| crystal | space group | theory | cohesive energy including spin-orbit coupling [eV per atom] |
|---|---|---|---|
| orthorhombic Ge2La5Rh | Pbam | ML-DFT-r2SCAN | 4.82 |
| monoclinic FeSe5Ta | P2_1/m | ML-r²SCAN+rVV10 | 4.22 |
| tetragonal Ni9Sc2Zn | P4/mmm | ML-DFT-r2SCAN | 4.52 |
| monoclinic ordered Y3SbTe1.5S0.5 | C2/m | ML-r²SCAN+rVV10 | 5.06 |
| CoIr24Rh7 | P-4m2 | ML-DFT-r2SCAN | 6.20 |
| monoclinic Be3Fe4Si10Ti6 | P2_1/c | ML-DFT-r2SCAN | 5.04 |
| HfZrRh | Cmcm | ML-DFT-r2SCAN | 6.28 |
| monoclinic As2Sc6SiTe3 | C2/m | ML-r²SCAN+rVV10 | 4.94 |
| NaTlZnF6 | P42nm | ML-DFT-r2SCAN | 3.45 |
| trigonal Ca3CdMgO5 | P3m1 | ML-DFT-r2SCAN | 5.04 |
| triclinic F4H8I2N2O2S16 | P-1 | ML-r²SCAN+rVV10 | 3.07 |
| tetragonal Bi6CdSc | P4/mmm | ML-r²SCAN+rVV10 | 2.32 |
| tetragonal AsCa6S2Te3 | I-4m2 | ML-r²SCAN+rVV10 | 4.24 |
| tetragonal Ba2Bi3SbZn4 | P-4m2 | ML-r²SCAN+rVV10 | 2.49 |
| monoclinic Ga2MgPt4 | C2/m | ML-DFT-r2SCAN | 4.59 |
| cubic AuBa2Bi | Fm-3m | ML-DFT-r2SCAN | 3.35 |
| MgTh(BO3)2 | R-3 | ML-DFT-r2SCAN | 6.86 |
| orthorhombic In5Sc2Zn3 | Cmc2_1 | ML-DFT-r2SCAN | 2.60 |
| BeSe | Pnma | ML-r²SCAN+rVV10 | 3.99 |
| orthorhombic Au2La5Pt | Pbam | ML-DFT-r2SCAN | 4.74 |
| BaCrIr | P21/m | ML-r²SCAN+rVV10 | 4.37 |
| tetragonal MgRhSn | P4/nmm | ML-DFT-r2SCAN | 3.79 |
| cubic CuNd4Te3 | Pm-3m | ML-r²SCAN+rVV10 | 4.76 |
| ScPuO4 | P2/c | ML-DFT-r2SCAN | 6.42 |